Surrogate-model predictions

rutile RuO2 (101) grown on orthorhombic Cu3Sn (021)
functional: surrogate r2SCAN+rVV10
work per unit area to separate the interface into two free surfaces: 1.5 J/m2

Pm-3m BaMoO3(100) on Pnnm OsAs2(010)
functional: surrogate r2SCAN+rVV10
remark: this method failed a lab check: work of separation
work per unit area to separate the interface into two free surfaces: 1.3 J/m2

BaWO4 (101) (scheelite type) with a K (110) overlayer
functional: surrogate r2SCAN+rVV10
remark: this method failed a lab check: a work of adhesion's change between two substrates
reversible work per unit area to separate the interface into two free surfaces: 0.6 J/m2

WSi2 (101) (molybdenum disilicide type) with a La (001) overlayer
functional: surrogate r2SCAN+rVV10
remark: this method has passed no lab check, and failed one on pairs that react
reversible work per unit area to separate the interface into two free surfaces: 3 J/m2

trigonal Ti3O (10-10) grown on tetragonal TiH2 (101)
functional: surrogate r2SCAN+rVV10
work per unit area to separate the interface into two free surfaces: 2.7 J/m2

monoclinic TiS3 (10-1) grown on cubic Si (110)
functional: surrogate r2SCAN+rVV10
work per unit area to separate the interface into two free surfaces: 1.6 J/m2

marcasite-type OsSb2 (010) grown on perovskite LaRhO3 (001)
functional: surrogate r2SCAN+rVV10
work per unit area to separate the interface into two free surfaces: 1.9 J/m2

SnSe (100) [Pnma] grown on rhombohedral RbTmS2 (10-14)
functional: surrogate r2SCAN+rVV10
work per unit area to separate the interface into two free surfaces: 0.6 J/m2

Pbam Ca2SnO4(010) on Fm-3m NaCl(110)
functional: surrogate r2SCAN+rVV10
work per unit area to separate the interface into two free surfaces: 0.7 J/m2

fcc Co (100) grown on kagome CoSn (10-10)
functional: surrogate r2SCAN+rVV10
work per unit area to separate the interface into two free surfaces: 3.1 J/m2

anti-ThCr2Si2-type Gd2BiO2 (103) grown on tetragonal TiAlN2 (001) [rock salt (100)]
functional: surrogate r2SCAN+rVV10
work per unit area to separate the interface into two free surfaces: 1.5 J/m2

Fm-3m CeO2(111) on P-3m1 SnS2(0001)
functional: surrogate r2SCAN+rVV10
work per unit area to separate the interface into two free surfaces: 0.5 J/m2

tetragonal MgAs4 (101) grown on tetragonal SrTiN2 (001)
functional: surrogate r2SCAN+rVV10
work per unit area to separate the interface into two free surfaces: 0.8 J/m2

PbWO4 (001) (scheelite type) with a Pb (001) overlayer
functional: surrogate r2SCAN+rVV10
remark: this method failed a lab check: a work of adhesion's change between two substrates
reversible work per unit area to separate the interface into two free surfaces: 0.4 J/m2

Pm-3m Po(100) on I41/amd Mo2N(001)
functional: surrogate r2SCAN+rVV10
work per unit area to separate the interface into two free surfaces: 1.7 J/m2

C (001) (diamond structure) with a Pt (001) overlayer
functional: surrogate r2SCAN+rVV10
remark: this method failed its lab check
reversible work per unit area to separate the interface into two free surfaces: 3.6 J/m2

tetragonal CaMoO4 (101) grown on rhombohedral CaUO4 (01-12)
functional: surrogate r2SCAN+rVV10
work per unit area to separate the interface into two free surfaces: 0.7 J/m2

Pnma YCuS2(100) on Fd-3m C(111)
functional: surrogate r2SCAN+rVV10
work per unit area to separate the interface into two free surfaces: 2 J/m2

tetragonal Zr5Te4 (110) grown on orthorhombic TlF3 (010)
functional: surrogate r2SCAN+rVV10
remark: this method failed a lab check: work of separation
work per unit area to separate the interface into two free surfaces: 3.8 J/m2

P6/mmm LaCu2(10-11) on Pnma IrGe(101)
functional: surrogate r2SCAN+rVV10
work per unit area to separate the interface into two free surfaces: 2.8 J/m2

cubic C (111) grown on trigonal SrZn2As2 (0001)
functional: surrogate r2SCAN+rVV10
work per unit area to separate the interface into two free surfaces: 0.7 J/m2

cubic Sr3SnO (100) grown on cubic Cs2TeCl6 (110)
functional: surrogate r2SCAN+rVV10
remark: this method failed a lab check: work of separation
work per unit area to separate the interface into two free surfaces: 1.9 J/m2

P4/mmm FePt(101) on Pm-3m SrHg(100)
functional: surrogate r2SCAN+rVV10
work per unit area to separate the interface into two free surfaces: 2.3 J/m2

I4/mmm TiH2(112) on I4/mmm TiGa3(101)
functional: surrogate r2SCAN+rVV10
work per unit area to separate the interface into two free surfaces: 2.2 J/m2

cubic PbTe (100) grown on tetragonal K2PdCl4 (001)
functional: surrogate r2SCAN+rVV10
work per unit area to separate the interface into two free surfaces: 0.2 J/m2

trigonal Sb2Te (0001) grown on tetragonal Ni3P (101)
functional: surrogate r2SCAN+rVV10
work per unit area to separate the interface into two free surfaces: 1.4 J/m2

cubic Si (111) grown on trigonal MgBe2N2 (0001)
functional: surrogate r2SCAN+rVV10
work per unit area to separate the interface into two free surfaces: 0.9 J/m2

tetragonal RbAgO (110) grown on tetragonal NbO2 (100)
functional: surrogate r2SCAN+rVV10
work per unit area to separate the interface into two free surfaces: 0.5 J/m2

cubic ScPd3 (100) grown on perovskite Ti3AlN (100)
functional: surrogate r2SCAN+rVV10
work per unit area to separate the interface into two free surfaces: 4.6 J/m2

Ir(001) on NaCl(001) (rock salt structure)
functional: surrogate r2SCAN+rVV10
remark: this method failed a lab check: a work of adhesion's change between two substrates
reversible work per unit area to separate the interface into two free surfaces: 0.6 J/m2

B27-TiB (001) grown on tetragonal Nd2O2Te (103)
functional: surrogate r2SCAN+rVV10
remark: this method failed a lab check: work of separation
work per unit area to separate the interface into two free surfaces: 1.8 J/m2

Fm-3m SrO(100) on C2/c SrSiO3(100)
functional: surrogate r2SCAN+rVV10
work per unit area to separate the interface into two free surfaces: 0.7 J/m2